Properties predicted by machine learning for materials that may not exist (not first-principles results)

Al₀.₆₂₅Ga₀.₃₇₅As₀.₈₇₅P₀.₁₂₅/GaSb₀.₁₂₅As₀.₈₇₅ heterostructure, pseudomorphic on GaAs(001) by ML-HSE06 + spin-orbit coupling (remark: this method failed a lab check) => Ev(first layer) - Ev(second layer) -0.63 eV
Si₀.₇₅Ge₀.₁₅₆₂₅Sn₀.₀₉₃₇₅/MgSe heterostructure, pseudomorphic on In₀.₂₅Ga₀.₇₅As(110) by ML-HSE06 + spin-orbit coupling (remark: this method failed a lab check) => Ev(first layer) - Ev(second layer) 2.02 eV
GaSb₀.₆₂₅P₀.₃₇₅/AlSb₀.₁₂₅P₀.₈₇₅ heterostructure, pseudomorphic on InP(001) by ML-HSE06 + spin-orbit coupling (remark: this method failed a lab check) => Ev(first layer) - Ev(second layer) 0.73 eV
In0.5Ga0.5As/Si0.9375Sn0.0625 on InP(001) by ML-HSE06 + spin-orbit coupling (remark: this method failed a lab check) => Ev(first layer) - Ev(second layer) -0.12 eV
InAs0.5625P0.4375/Al0.0625Ga0.9375As0.0625Sb0.9375 on InP(001) by ML-HSE06 + spin-orbit coupling (remark: this method failed a lab check) => Ev(first layer) - Ev(second layer) -0.86 eV
GaAs/Si0.9375Ge0.0625 on Si(001) by ML-HSE06 + spin-orbit coupling (remark: this method failed a lab check) => Ev(first layer) - Ev(second layer) 0.46 eV
InAs/In₀.₆₂₅Ga₀.₃₇₅As₀.₇₅Sb₀.₂₅ heterostructure, pseudomorphic on In₀.₁₈₇₅Al₀.₈₁₂₅Sb(001) by ML-HSE06 + spin-orbit coupling (remark: this method failed a lab check) => Ev(first layer) - Ev(second layer) -0.25 eV
InAs/GaSb₀.₇₅As₀.₂₅ heterostructure, pseudomorphic on InP(001) by ML-HSE06 + spin-orbit coupling (remark: this method failed a lab check) => Ev(first layer) - Ev(second layer) -0.48 eV
Cd₀.₈₁₂₅Zn₀.₁₈₇₅S/Ge₀.₅Si₀.₅ heterostructure, pseudomorphic on Ge(110) by ML-HSE06 + spin-orbit coupling (remark: this method failed a lab check) => Ev(first layer) - Ev(second layer) -1.65 eV
Ge/Ge₀.₁₂₅Si₀.₈₇₅ heterostructure, pseudomorphic on Si₀.₂₅Ge₀.₇₅(110) by ML-HSE06 + spin-orbit coupling (remark: this method failed a lab check) => Ev(first layer) - Ev(second layer) 0.63 eV
Al₀.₁₈₇₅In₀.₈₁₂₅P/InAs heterostructure, pseudomorphic on GaAs(001) by ML-HSE06 + spin-orbit coupling (remark: this method failed a lab check) => Ev(first layer) - Ev(second layer) -0.79 eV
In₀.₁₂₅Al₀.₁₈₇₅Ga₀.₆₈₇₅Sb/AlSb₀.₈₇₅As₀.₁₂₅ heterostructure, pseudomorphic on GaAs(001) by ML-HSE06 + spin-orbit coupling (remark: this method failed a lab check) => Ev(first layer) - Ev(second layer) 0.55 eV
Mg₀.₅Cd₀.₅Te/Cd₀.₈₁₂₅Hg₀.₁₈₇₅Te heterostructure, pseudomorphic on Hg₀.₆₂₅Zn₀.₃₇₅Te(001) by ML-HSE06 + spin-orbit coupling (remark: this method failed a lab check) => Ev(first layer) - Ev(second layer) -0.48 eV
Ga₀.₅₆₂₅In₀.₄₃₇₅As/AlP₀.₂₅As₀.₇₅ heterostructure, pseudomorphic on GaAs(110) by ML-HSE06 + spin-orbit coupling (remark: this method failed a lab check) => Ev(first layer) - Ev(second layer) 0.87 eV
In₀.₆₂₅Ga₀.₃₇₅As₀.₀₆₂₅P₀.₉₃₇₅/InAs heterostructure, pseudomorphic on GaSb(001) by ML-HSE06 + spin-orbit coupling (remark: this method failed a lab check) => Ev(first layer) - Ev(second layer) -0.05 eV
Ga₀.₂₅In₀.₇₅As/Zn₀.₆₈₇₅Hg₀.₃₁₂₅S heterostructure, pseudomorphic on Ge(110) by ML-HSE06 + spin-orbit coupling (remark: this method failed a lab check) => Ev(first layer) - Ev(second layer) 1.41 eV
Al₀.₁₂₅Ga₀.₈₇₅As₀.₇₅P₀.₂₅/Al₀.₈₇₅Ga₀.₁₂₅As₀.₈₁₂₅P₀.₁₈₇₅ heterostructure, pseudomorphic on GaAs(001) by ML-HSE06 + spin-orbit coupling (remark: this method failed a lab check) => Ev(first layer) - Ev(second layer) 0.43 eV
Ga₀.₃₇₅Al₀.₆₂₅N/In₀.₂₅Al₀.₄₃₇₅Ga₀.₃₁₂₅N heterostructure, pseudomorphic on GaN(0001) by ML-HSE06 + spin-orbit coupling (remark: this method failed a lab check) => Ev(first layer) - Ev(second layer) -0.37 eV
In₀.₅Ga₀.₅As₀.₉₃₇₅Sb₀.₀₆₂₅/GaSb₀.₅₆₂₅As₀.₄₃₇₅ heterostructure, pseudomorphic on GaAs₀.₁₂₅P₀.₈₇₅(110) by ML-HSE06 + spin-orbit coupling (remark: this method failed a lab check) => Ev(first layer) - Ev(second layer) -0.40 eV
GaSb₀.₇₅P₀.₂₅/CdS heterostructure, pseudomorphic on InP(001) by ML-HSE06 + spin-orbit coupling (remark: this method failed a lab check) => Ev(first layer) - Ev(second layer) 1.89 eV
In₀.₃₇₅Al₀.₆₂₅P₀.₉₃₇₅Sb₀.₀₆₂₅/ZnTe₀.₆₈₇₅S₀.₃₁₂₅ heterostructure, pseudomorphic on InP(001) by ML-HSE06 + spin-orbit coupling (remark: this method failed a lab check) => Ev(first layer) - Ev(second layer) -0.13 eV
Al₀.₄₃₇₅In₀.₅₆₂₅As/Al₀.₉₃₇₅Ga₀.₀₆₂₅As₀.₃₁₂₅Sb₀.₆₈₇₅ heterostructure, pseudomorphic on InP(001) by ML-HSE06 + spin-orbit coupling (remark: this method failed a lab check) => Ev(first layer) - Ev(second layer) -0.47 eV
In0.375Ga0.625As0.8125P0.1875/In0.0625Al0.125Ga0.8125As on GaP0.9375Sb0.0625(001) by ML-HSE06 + spin-orbit coupling (remark: this method failed a lab check) => Ev(first layer) - Ev(second layer) 0.09 eV
Al₀.₈₇₅In₀.₁₂₅N/Ga₀.₄₃₇₅Al₀.₅₆₂₅N heterostructure, pseudomorphic on In₀.₂₅Al₀.₁₂₅Ga₀.₆₂₅N(0001) by ML-HSE06 + spin-orbit coupling (remark: this method failed a lab check) => Ev(first layer) - Ev(second layer) -0.15 eV
GaSb₀.₅As₀.₅/Ga₀.₀₆₂₅In₀.₉₃₇₅As heterostructure, pseudomorphic on MgS₀.₆₈₇₅Se₀.₃₁₂₅(110) by ML-HSE06 + spin-orbit coupling (remark: this method failed a lab check) => Ev(first layer) - Ev(second layer) 0.25 eV
GaAs0.5625P0.4375/In0.375Ga0.625As0.9375P0.0625 on In0.375Al0.625As(001) by ML-HSE06 + spin-orbit coupling (remark: this method failed a lab check) => Ev(first layer) - Ev(second layer) 0.03 eV
Zn0.8125Mg0.1875Te/In0.125Ga0.875As0.25Sb0.75 on Al0.6875Ga0.3125Sb(001) by ML-HSE06 + spin-orbit coupling (remark: this method failed a lab check) => Ev(first layer) - Ev(second layer) -0.81 eV
GaP₀.₄₃₇₅As₀.₅₆₂₅/Ge₀.₂₅Si₀.₇₅ heterostructure, pseudomorphic on Ge(110) by ML-HSE06 + spin-orbit coupling (remark: this method failed a lab check) => Ev(first layer) - Ev(second layer) -0.21 eV
In0.4375Ga0.5625As0.9375Sb0.0625/In0.5Al0.5As0.75Sb0.25 on InP(001) by ML-HSE06 + spin-orbit coupling (remark: this method failed a lab check) => Ev(first layer) - Ev(second layer) -0.01 eV
GaAs/Zn0.6875Mg0.3125Se on GaAs(001) by ML-HSE06 + spin-orbit coupling (remark: this method failed a lab check) => Ev(first layer) - Ev(second layer) 1.16 eV
MgS/Ga₀.₇₅In₀.₂₅As heterostructure, pseudomorphic on GaAs(001) by ML-HSE06 + spin-orbit coupling (remark: this method failed a lab check) => Ev(first layer) - Ev(second layer) -2.47 eV
Al₀.₃₁₂₅In₀.₆₈₇₅As/GaSb₀.₆₂₅As₀.₃₇₅ heterostructure, pseudomorphic on InP(001) by ML-HSE06 + spin-orbit coupling (remark: this method failed a lab check) => Ev(first layer) - Ev(second layer) -0.63 eV